## Ta₅Cu₂As (Fmmm, No. 69)
ML-r2SCAN meta-GGA results
formation energy: -0.17 eV/atom